At the ML-r2SCAN meta-GGA level, Pd2LaGe3 (I4/mmm) shows an unscreened plasma frequency of 4.2 eV. According to ML-r2SCAN meta-GGA, Be4Ho3C4 (Immm) has an unscreened plasma frequency of 3.6 eV. At the ML-r2SCAN meta-GGA level, Ti3Ir4Al (P-1) shows an unscreened plasma frequency of 3.0 eV. According to ML-r2SCAN meta-GGA, YTi4N4 (I4/m) has an unscreened plasma frequency of 3.9 eV.